Estimated by a model fitted to DFT

{"formula": "cubic Li2S(110) on top of tetragonal SmSF(001)", "xc": "surrogate r2SCAN+rVV10", "work of separation [J/m²]": 0.67}
{"formula": "tetragonal Mo2B(101) on top of hexagonal Cd(0001)", "xc": "surrogate r2SCAN+rVV10", "work of separation [J/m²]": 2.27}
{"formula": "C15 YPt2(100) on top of cubic Rb2Se(110)", "xc": "surrogate r2SCAN+rVV10", "remark": "this method failed a lab check: work of separation", "work of separation [J/m²]": 1.16}
{"formula": "P4/nmm ZrSiSe(001) on F-43m GaSb(110)", "xc": "surrogate r2SCAN+rVV10", "remark": "this method failed a lab check: work of separation", "work of separation [J/m²]": 0.24}
{"formula": "cubic LuMg(110) on top of hexagonal LaGa2(10-11)", "xc": "surrogate r2SCAN+rVV10", "work of separation [J/m²]": 2.13}
{"formula": "MAX-phase Ti2GaN(0001) on top of orthorhombic TiSi(110)", "xc": "surrogate r2SCAN+rVV10", "work of separation [J/m²]": 3.91}
{"formula": "Fm-3m Au(111) on P213 PtAl(110)", "xc": "surrogate r2SCAN+rVV10", "work of separation [J/m²]": 2.57}
{"formula": "tetragonal Nb5Te4(110) on top of tetragonal Ba2PbO4(110)", "xc": "surrogate r2SCAN+rVV10", "remark": "this method failed a lab check: work of separation", "work of separation [J/m²]": 1.92}
{"formula": "wurtzite CuI(10-10) on top of cubic CdS(111)B", "xc": "surrogate r2SCAN+rVV10", "work of separation [J/m²]": 0.33}
{"formula": "Pm-3m TiRe(100) on F-43m CdTe(100)", "xc": "surrogate r2SCAN+rVV10", "remark": "this method failed a lab check: work of separation", "work of separation [J/m²]": 2.31}
{"formula": "cubic NbO(110) on top of trigonal SiO2(01-11)", "xc": "surrogate r2SCAN+rVV10", "remark": "this method failed a lab check: work of separation", "work of separation [J/m²]": 1.79}
{"formula": "anti-ThCr2Si2-type Gd2BiO2(001) on top of cubic LaP(100)", "xc": "surrogate r2SCAN+rVV10", "remark": "this method failed a lab check: work of separation", "work of separation [J/m²]": 1.64}
{"formula": "bcc Mo(100) on top of cubic LaNi2(110)", "xc": "surrogate r2SCAN+rVV10", "work of separation [J/m²]": 3.67}
{"formula": "hexagonal LaZn5(0001) on top of monoclinic Ta2O5(100)", "xc": "surrogate r2SCAN+rVV10", "remark": "this method failed a lab check: work of separation", "work of separation [J/m²]": 1.36}
{"formula": "Hf(0001) on MgB-ended MgB2(10−14) (aluminium diboride structure)", "xc": "surrogate r2SCAN+rVV10", "remark": "this method has passed no lab check, and failed one on pairs that react", "work of separation [J/m²]": 3.66}
{"formula": "L12 HfIr3(100) on top of monoclinic TaSe3(001)", "xc": "surrogate r2SCAN+rVV10", "work of separation [J/m²]": 2.48}